A fitted model's guesses for materials that may not exist (not first-principles results).

[ML-r²SCAN+rVV10] La9Lu3Zn3O7 [P2/m]: bulk modulus = 81 GPa